Predictions of a model fitted to DFT for possibly hypothetical materials

ML-r²SCAN+rVV10 run on TlSmS2O8 in C2/c, monoclinic finished: modulus of rigidity (G) = 25 GPa
ML-r²SCAN with HSE06 band edges run on BaCu2O2 in I4_1/amd, tetragonal, copper-site iron (Fe(Cu)), defect formation energy minimized over growth conditions (remark: further charges may be stable) finished: defect formation energy with E_F halfway between the VBM and CBM = 2.2 eV
ML-DFT-r2SCAN run on La29In2Sn2Pd2Ru in I4mm, tetragonal finished: plasma frequency = 1.9 eV
ML-DFT-r2SCAN run on Ga2AsP (001) with a RhAs overlayer finished: interface energy = 0.9 J/m2
ML-r²SCAN with HSE06 band edges run on InAs (110) with an YCu5 overlayer (remark: this method failed a lab check) finished: n-type barrier height = -0.6 eV
ML-DFT-r2SCAN run on amorphous Y55Ge40Zr5 oxide (remark: a learned potential made the glass) finished: ε(0) = 15
ML-DFT-r2SCAN run on CaLaY2Fe in P4/mmm, tetragonal finished: plasma frequency = 2.5 eV
ML-DFT (LDA) run on TiInAlGe (001) in P4/nmm, tetragonal finished: vacuum work function = 4.4 eV
ML-r²SCAN+rVV10 run on Ba2MgSnSe5 in C2/m, monoclinic finished: electron effective mass m* = 0.3 m_0
ML-DFT-r2SCAN run on SrIr2Sn2 in P4/nmm, tetragonal finished: bulk modulus B_0 = 117 GPa
ML-DFT-r2SCAN run on Pd2Te in I4/mmm finished: modulus of rigidity (G) = 25 GPa
ML-HSE06 + spin-orbit coupling run on GaAsP (25% P)/GaAsSb (6.25% Sb), strained to GaAs (001) (remark: this method failed a lab check) finished: CBO (GaAs0.9375Sb0.0625 − GaAs0.75P0.25) = -0.2 eV